Approximate values from a learned model for materials that may not exist (not simulated directly).

* Bi1 S3 V2 Y6 (space group P4_2/mcm): ML-DFT-r2SCAN reflectance (dip in reflectance) 35.3 %
* Hf2 Mg7 Pd12 Rh1 Y7 (space group P-6m2): ML-DFT-r2SCAN reflectance (dip in reflectance) 38.9 %
* Al1 In1 Pd1 Zr1 (space group R-3m): ML-DFT-r2SCAN reflectance (dip in reflectance) 46.2 %
* Mg6Al3AgAu4 (space group Pmmm): ML-DFT-r2SCAN reflectance (dip in reflectance) 67.5 %
* Mo2Tc5Ge2 (space group I4/mmm): ML-DFT-r2SCAN reflectance (dip in reflectance) 57.1 %
* C2 Ir1 U2 (space group I4/mmm): ML-DFT-r2SCAN reflectance (dip in reflectance) 46.4 %
* Co1 N4 Pd2 Sn6 Y10 (space group P-4m2): ML-DFT-r2SCAN reflectance (dip in reflectance) 39.1 %
* Mn1 Mo1 Ni2 (space group Cm): ML-DFT-r2SCAN reflectance (dip in reflectance) 58.7 %
* Au8 Ga2 Si1 (space group P-1): ML-DFT-r2SCAN reflectance (dip in reflectance) 64.8 %
* O1 Sn2 Sr2 Y2 (space group I4/mmm): ML-DFT-r2SCAN reflectance (dip in reflectance) 33.5 %
* B2 Ir1 V2 (space group Pnnm): ML-DFT-r2SCAN reflectance (dip in reflectance) 51.0 %
* Y4MgAgZn2 (space group R-3m): ML-DFT-r2SCAN reflectance (dip in reflectance) 45.6 %
* In1 Se8 Ta5 (space group C2/m): ML-DFT-r2SCAN reflectance (dip in reflectance) 32.9 %
* Au1 Pt1 Sr2 (space group P2_1/m): ML-DFT-r2SCAN reflectance (dip in reflectance) 37.6 %
* NdSbS (space group P4/nmm): ML-r2SCAN+rVV10 reflectance (dip in reflectance) 28.7 %
* Au1 Ca1 Ga10 (space group Pmmm): ML-DFT-r2SCAN reflectance (dip in reflectance) 72.2 %
* Ge3 Ir6 La1 Si1 (space group P-6m2): ML-DFT-r2SCAN reflectance (dip in reflectance) 46.3 %
* Mg1 Ru2 Y1 (space group I4/mmm): ML-DFT-r2SCAN reflectance (dip in reflectance) 43.2 %
* V2Rh2Mg (space group Immm): ML-DFT-r2SCAN reflectance (dip in reflectance) 53.3 %
* Au4 Mo1 V1 (space group F-43m): ML-DFT-r2SCAN reflectance (dip in reflectance) 55.2 %
* Au1 Se6 V2 (space group C2/m): ML-r2SCAN+rVV10 reflectance (dip in reflectance) 38.2 %
* Pd2 Sr1 Zn4 (space group I4/mmm): ML-DFT-r2SCAN reflectance (dip in reflectance) 42.0 %
* Ga2 Pt3 Sr3 (space group Cmcm): ML-DFT-r2SCAN reflectance (dip in reflectance) 40.5 %
* Fe1 Ir2 Se1 (space group I4/mmm): ML-DFT-r2SCAN reflectance (dip in reflectance) 52.6 %